{"formula": "ordered PbHf0.5Ti0.5O3", "sg": "I4mm", "case": "(213) slab", "xc": "ML-r2SCAN+rVV10", "VBM depth below vacuum [eV]": 5.65}
{"formula": "NpGaTe2", "sg": "P2_1/m", "case": "(011) slab", "xc": "ML-r2SCAN+rVV10", "VBM depth below vacuum [eV]": 4.61}
{"formula": "Zn3Te2Se", "sg": "P3m1", "case": "(11-20) surface", "xc": "ML-r2SCAN+rVV10", "VBM depth below vacuum [eV]": 5.54}
{"formula": "Pb2CdUS6", "sg": "R3", "case": "(01-15) surface", "xc": "ML-r2SCAN+rVV10", "VBM depth below vacuum [eV]": 5.66}
{"formula": "CaS (calcium sulfide)", "sg": "Cmcm", "case": "(010) slab", "xc": "ML-r2SCAN+rVV10", "VBM depth below vacuum [eV]": 4.84}
{"formula": "Ca2CoSiAuO8", "sg": "C2/m", "case": "(110) surface", "xc": "ML-DFT-r2SCAN", "VBM depth below vacuum [eV]": 5.65}
{"formula": "CsDyCdSe3", "sg": "Cmcm", "case": "(010) slab", "xc": "ML-DFT-r2SCAN", "remark": "4f levels left out", "VBM depth below vacuum [eV]": 3.11}
{"formula": "In2Si2O7", "sg": "P-1", "case": "(101) surface", "xc": "ML-DFT-r2SCAN", "VBM depth below vacuum [eV]": 7.56}
{"formula": "Al6CrO12", "sg": "P-1", "case": "(13-1) slab", "xc": "ML-DFT-r2SCAN", "VBM depth below vacuum [eV]": 7.29}
{"formula": "UO2(TeO4)", "sg": "P2_1/c", "case": "(010) slab", "xc": "ML-r2SCAN+rVV10", "VBM depth below vacuum [eV]": 8.29}
{"formula": "α-PbO2-type zinc fluoride", "case": "(110) slab", "xc": "ML-DFT-r2SCAN", "VBM depth below vacuum [eV]": 8.41}
{"formula": "LiGdI2Br2", "sg": "I4_1/a", "case": "(101) slab", "xc": "ML-r2SCAN+rVV10", "VBM depth below vacuum [eV]": 6.92}
{"formula": "pyrochlore neodymium zirconate", "case": "(110) slab", "xc": "ML-DFT-r2SCAN", "remark": "4f levels left out", "VBM depth below vacuum [eV]": 5.42}
{"formula": "ZrGe3O8", "sg": "Cmmm", "case": "(010) surface", "xc": "ML-DFT-r2SCAN", "VBM depth below vacuum [eV]": 7.96}
{"formula": "GaBi3O6", "sg": "P4_2/m", "case": "(210) slab", "xc": "ML-DFT-r2SCAN", "VBM depth below vacuum [eV]": 5.33}
{"formula": "chalcopyrite MgSiSb2", "case": "(110) slab", "xc": "ML-DFT-r2SCAN", "VBM depth below vacuum [eV]": 5.12}
{"formula": "Ba4ZnO5", "sg": "I4/m", "case": "(100) slab", "xc": "ML-DFT-r2SCAN", "VBM depth below vacuum [eV]": 2.96}
{"formula": "TiSnO4", "sg": "Pmn2_1", "case": "(100) slab", "xc": "ML-DFT-r2SCAN", "VBM depth below vacuum [eV]": 7.90}
{"formula": "ZrGaCl8", "sg": "P-1", "case": "(001) slab", "xc": "ML-r2SCAN+rVV10", "VBM depth below vacuum [eV]": 7.97}
{"formula": "Gd4O4(GaO3)Cl", "sg": "P21/c", "case": "(10-2) surface", "xc": "ML-DFT-r2SCAN", "VBM depth below vacuum [eV]": 5.98}
{"formula": "Ca3CdO4", "sg": "I4/mmm", "case": "(101) slab", "xc": "ML-r2SCAN+rVV10", "VBM depth below vacuum [eV]": 4.24}
{"formula": "Li2Ti2VN5", "sg": "P2_1/c", "case": "(101) slab", "xc": "ML-DFT-r2SCAN", "VBM depth below vacuum [eV]": 4.67}
{"formula": "LaInSe3", "sg": "Cmcm", "case": "(010) slab", "xc": "ML-r2SCAN+rVV10", "VBM depth below vacuum [eV]": 5.95}
{"formula": "YMnFeO4", "sg": "P4_122", "case": "(001) slab", "xc": "ML-DFT-r2SCAN", "VBM depth below vacuum [eV]": 4.04}